Estimates from a network trained on simulations for real and hypothetical materials (not calculations).

- non-crystalline Si0.62Mg0.23Ti0.15O1.057N0.475: ML-HSE06 (remark: a learned potential made the glass) predicted gap with tail states 3.3 eV